MoB3As5 (space group #186), H interstitial (H_i) | an ML model of the study of a defect (r2SCAN+rVV10, against HSE06's band edges) (remark: further charges may be stable) | defect formation energy at mid-gap under the most favorable growth conditions: 2.2 eV
CaBi(PO4)Cl2 (space group #1) | ML-r2SCAN+rVV10 | compression modulus: 38 GPa
Mo3N4 (space group P-31m), (10-11) surface | ML-DFT-r2SCAN | workfunction: 4.7 eV
Cs6Rb2Ba3PbSe8 (space group #14) | ML-DFT-r2SCAN | electronic contribution to the dielectric constant from r2SCAN: 4.0
F-43m AlP(110) on Fm-3m BaS(100) | ML-r2SCAN+rVV10 with HSE06 band edges | valence-band edge of the film above that of the substrate: 0.7 eV
TiZnB2 (space group #38) | ML-PBEsol+SOC | room-temperature resistivity: 15 μΩ cm
a-HfLaON (27.1 at.% Hf, 13.4 at.% La, 29.7 at.% O and 29.7 at.% N) | ML-r2SCAN with HSE06's shift (remark: a learned potential made the glass; this method failed a lab check) | predicted E_g (Tauc): 3.2 eV
β-Ga2O3(-201) covered by Zr3Cu4Si2 | ML-r2SCAN with HSE06 band edges (remark: this method failed a lab check) | n-SBH: -0.2 eV